Estimates for ideal, clean interfaces

{"formula": "film of orthorhombic AlTaO4(010) on cubic BaS(100)", "xc": "surrogate r²SCAN+rVV10", "ideal work of separation [J/m^2]": 1.43}
{"formula": "R-3m B6O(10-11) on P-3m1 TiS2(0001)", "xc": "surrogate r²SCAN+rVV10", "ideal work of separation [J/m^2]": 1.46}
{"formula": "film of tetragonal Ti5Te4(110) on orthorhombic V6Si5(010)", "xc": "surrogate r²SCAN+rVV10", "ideal work of separation [J/m^2]": 1.58}
{"formula": "film of tetragonal MoO2(100) on tetragonal ZrSiSe(001)", "xc": "surrogate r²SCAN+rVV10", "ideal work of separation [J/m^2]": 0.29}